# Learned estimates of DFT results for real and hypothetical materials

With ML-r2SCAN, we obtain for GaIn2Mg in R-3m, rhombohedral a cohesive energy of 2.4 eV/atom. With ML-r2SCAN, we obtain for SnZn2Ni5 in I4/mmm, tetragonal a universal anisotropy index of 1.6. Calculations on Ba4FeTe9H3Ru3 in F-43m, cubic with ML-r2SCAN yield a permittivity at 633 nm (ε2) of 7. With ML-r2SCAN, we obtain for ZnPt5Ti4 in P4/mmm, tetragonal an elastic constant (C12) of 84 GPa. With ML-r2SCAN, we obtain for Mn2Nd2O3Se2 in I4/mmm, tetragonal an elastic constant (C11) of 195 GPa. Calculations on PtMn8Si2 in Immm, orthorhombic with ML-r2SCAN yield an elastic constant (C13) of 64 GPa. With ML-r2SCAN, we obtain for CuPtYGe2 in I-4m2, tetragonal an elastic constant (C11) of 189 GPa. With ML-r2SCAN, we obtain for Hg8Sb7AsF56 in I4/m, tetragonal (temperature: 300 K) a lattice thermal conductivity of 0.6 W/(m K).